ML-r²SCAN+rVV10 predicts that melt-quenched amorphous gallium tin zinc oxide (Sn/(Ga+Sn+Zn) = 0.18, Zn/(Ga+Sn+Zn) = 0.16) (remark: a learned potential made the glass) has a Young's modulus of elasticity of 118 GPa.
ML-r²SCAN+rVV10 gives amorphous Si62Al38 oxynitride with 29% N (remark: a learned potential made the glass) a Young's modulus of elasticity of 140 GPa.